Within ML-DFT-HSE06, La₂MgS₄ (R3̄m) is found to have a predicted band gap of 2.94 eV. CuS₂Te₂V₂ (F4̄3m) was studied in ML-DFT-HSE06, where its predicted band gap equals 0.00 eV. Gd₃LaO₃₆Sb₄Te₈ (C2/c) was studied in ML-DD-r2SCANH with spin-orbit coupling, where its predicted band gap equals 4.55 eV. Within ML-DFT-HSE06, Al₁₂CuK₃Li₈O₂₄ (R3̄m) is found to have a predicted band gap of 4.50 eV. Within ML-DFT-HSE06, GdO₂₄Sc₁₅ (Pm) is found to have a predicted band gap of 5.33 eV. Na5Hf2F13 (C2/m) was studied in ML-GW (G₀W₀@r2SCAN), where its predicted band gap equals 11.17 eV. Within ML-DFT-HSE06, Ag₂GeK₂Se₄ (Fddd) is found to have a predicted band gap of 2.05 eV. Within ML-DFT-HSE06, Ba₂PdSe₃ (Cmmm) is found to have a predicted band gap of 0.71 eV. C₃H₄N₆O (P2₁/c) was studied in ML-DFT-HSE06, where its predicted band gap equals 4.15 eV. Within ML-DFT-HSE06, CdCl₂H₂ (P4₁22) is found to have a predicted band gap of 5.10 eV. Within ML-DFT-HSE06, SeRh2SiB (I4mm) is found to have a predicted band gap of 0.00 eV. Within ML-DFT-HSE06, InRbSe₂ (C2/c) is found to have a predicted band gap of 2.61 eV. KO₃V (R3̄) was studied in ML-DFT-HSE06, where its predicted band gap equals 4.04 eV. Within ML-DD-r2SCANH with spin-orbit coupling, Ag₃Br₁₂Cl₄NaTc₄ (P1̄) is found to have a predicted band gap of 2.23 eV. Ag₃F₂₄Li₈NaTl₄ (P4/nmm) was studied in ML-DFT-HSE06, where its predicted band gap equals 2.46 eV. TiNbO3F3 (P4122) was studied in ML-DFT-HSE06, where its predicted band gap equals 4.29 eV. CrKTe₂ (R3̄m) was studied in ML-DD-r2SCANH with spin-orbit coupling, where its predicted band gap equals 0.98 eV. Within ML-DFT-HSE06, As₂Se₇Sr₁₀ (P2/m) is found to have a predicted band gap of 1.62 eV. Within ML-DFT-HSE06, Li3InF6 (Pna21) is found to have a predicted band gap of 7.84 eV. Pd₄₃Se₆ (Cmm2) was studied in ML-DFT-HSE06, where its predicted band gap equals 0.00 eV. Ti2AsPF14 (P21) was studied in ML-DD-r2SCANH with spin-orbit coupling, where its predicted band gap equals 7.88 eV. CaF₆NaV (P4₂nm) was studied in ML-DFT-HSE06, where its predicted band gap equals 3.71 eV. Within ML-DFT-HSE06, Bi2SeO6 (Aea2) is found to have a predicted band gap of 3.53 eV. CuNa₂P (Pnma) was studied in ML-DFT-HSE06, where its predicted band gap equals 1.35 eV.